Estimated by a model fitted to DFT

cubic HfC(100) grown on β-TeO3(11-20) / surrogate r²SCAN+rVV10 (remark: this method failed a lab check: work of separation) / interface separation energy 3.46 J/m2